A fitted model's guesses for known or invented materials (not first-principles results).

Sc(0001) on top of ZnGa₂O₄(001) by ML-r2SCAN+rVV10 (remark: this method failed a lab check) → contact angle (CA) 16 degrees
CsFeTeSe (P-1), at 300 K by ML-r2SCAN+rVV10 → median relaxation time of heat-carrying phonons 6.3 ps
Br1 Hg1 S1 Sc1 (Cc) by ML-r2SCAN+rVV10 shifted to the HSE06 gap → coefficient of direct absorption for 589 nm light 0.9 per μm
La6 Mn23 Se1 (P3̄m1) by ML-r2SCAN meta-GGA → ν 0.217
Ba3 Cu1 H4 (Immm) by ML-r2SCAN+rVV10 → ε2^inter(2 eV) 2.77
Ni1 Rh1 Sb2 Y2 (P4̄m2), neutral vacant Y site by ML-r2SCAN meta-GGA → change in total cell magnetization due to one vacancy 0.001 Bohr magnetons
As2 Mg1 O10 Rb2 W1 (P4₁2₁2) by ML-r2SCAN meta-GGA → in-plane (ab) hole effective mass 18.6 m0
V3Mn2Ru (P-3m1) by ML-r2SCAN meta-GGA → max. plasma freq. 3.95 eV
F-43m BeS(100) on I4/mcm BaTe2(112), fit 3 by ML-r2SCAN+rVV10 with HSE06 band edges → conduction-band offset (BeS minus BaTe₂) 1.10 eV
Li10H9CuMo2O8 (P-1) by ML-r2SCAN+rVV10 → VB1–VB2 splitting 0.276 eV
Co2 Ga1 Mg2 (Immm) by ML-r2SCAN meta-GGA → ε2^inter(0.5 eV) 32.4
Ac2 Fe2 O9 Sb2 (Pbam) by ML-r2SCAN meta-GGA → F_vib(1000 K) -275 meV/atom
Au3 Co6 Hf5 Mn3 N7 (P4/mmm) by ML-r2SCAN meta-GGA → absorption cross section per particle volume (C_abs/V) for a small sphere immersed in water, 400 to 700 nm 14.2 μm²/μm³
NpCuPO (P4/nmm) by ML-r2SCAN meta-GGA → reflectivity (650 nm) 42.5 %
Ga1 P1 Rh6 Sr2 (Cmcm) by ML-r2SCAN meta-GGA (remark: probably metallic, and in good metals electrons carry most of the heat) → lower limit of lattice thermal conductivity 0.754 W/m·K
Pnma Nd2S3(101) on F-43m InAs(110) by ML-r2SCAN+rVV10 with HSE06 band edges (remark: 4f levels left out) → conduction-band offset (Nd₂S₃ minus InAs) 0.37 eV